Machine-learning estimates (not calculations):

With ML-r2SCAN, we obtain for Ca3ScAl8 in Immm a reflectivity at 450 nm of 58.4 %.
Calculations on Ga4HgSc5 in P4/mmm with ML-r2SCAN yield a reflectivity at 450 nm of 53.2 %.
Calculations on InRh2Te3 in P-3m1 with ML-r2SCAN yield a reflectivity at 450 nm of 52.2 %.
Calculations on Nb4RuV in P4/mmm with ML-r2SCAN yield a reflectivity at 450 nm of 58.4 %.
Calculations on BaPtSc in P4/nmm with ML-r²SCAN+rVV10 yield a reflectivity at 450 nm of 35.2 %.
Calculations on YMoP3 in P-6m2 with ML-r2SCAN yield a reflectivity at 450 nm of 45.0 %.
With ML-r2SCAN, we obtain for Au3Ce4Cu in P4/mmm a reflectivity at 450 nm of 48.1 %.
Calculations on Co3Ga6Mg26NiPt4 in R3 with ML-r2SCAN yield a reflectivity at 450 nm of 65.7 %.